Estimates, from a fitted model

ML-estimated band gap energy [eV]
Rb2InTe4Ga: 1.68
Ga6SiSe10: 2.42
Y4AlBiS9: 1.97
K6CuTe2O10: 2.46
Cu0.45Cs0.05GePb1.75S4: 1.60
Sn4S3: 0.95
Ir0.3Cu0.7O2: 0.42
monoclinic AlSb(TeO4)2 (space group P2_1/c, no. 14): 4.06
Cs0.97EuScCu0.03Se3: 1.64
cubic BaOs4As12 (space group Im-3, no. 204): 0.32
La1.3Ti0.7O2.28N0.66: 2.40
orthorhombic SrIBr (space group Pnma, no. 62): 5.47
PtCo3(SCl2)2: 1.70
Al0.14In0.86P: 1.71
Rb2Zr0.7Pt0.3F6: 4.09
Pb0.95Cu0.05BiO2I: 2.27
Na0.4Rb0.6I: 5.39
Rb3La3As4S16: 2.55
Pb4P2(S2O7)3: 4.59
VCuSeO: 0.69
NiB0.4N1.6: 1.34
CaZrO0.1S2.9: 2.15
SmSnTeI5: 1.31
As0.81P0.19: 0.32
SrSc0.04Lu0.96Te3Cu: 1.30
rhombohedral Rb2Cd(SeS3)2 (space group R-3m, no. 166): 2.29
RbZrAgSe3: 1.16
orthorhombic Sr3Mn0.64Ru1.36O7 (space group Cmc2_1, no. 36): 0.69
ScReNi2S6: 0.53
KPr9(Cd2S9)2: 2.40
Ba2InBi0.15Sb0.85Se5: 1.88
MnNi2GeTe4: 0.58